At the ML-DFT (r2SCAN) level, PdAu4Co5 (P4/mmm, #123) (remark: probably metallic, and in good metals electrons carry most of the heat) shows a minimal lattice thermal conductivity (k_min) of 0.750 W/m·K.